ML-r²SCAN+rVV10 gives In(101) deposited on PtSi(011) (remark: this method failed a lab check) a work of separation of 1.62 J/m².